Formula & Space group & Case & Method & Dissolution energy from the elemental solute [eV] \\
\hline
In & I4/mmm & dilute Mg solute & ML-r²SCAN & -0.02 \\
fcc copper & - & platinum dissolved at low concentration & ML-r²SCAN & -0.59 \\
cobalt & R-3m & arsenic dissolved at low concentration & ML-r2SCAN+rVV10 & 0.03 \\
gold & Fm-3m & barium dissolved at low concentration & ML-r²SCAN & -0.27 \\
Y & P63/mmc & dilute S solute & ML-r²SCAN & -2.50 \\
antimony & R-3m & copper dissolved at low concentration & ML-r2SCAN+rVV10 & 1.14 \\
aluminum & P63/mmc & selenium dissolved at low concentration & ML-r²SCAN & 0.98 \\